{"formula": "TlPm3Te2", "sg": "C2/c", "case": "(001) surface", "xc": "ML-r²SCAN+rVV10", "work function φ [eV]": 3.37}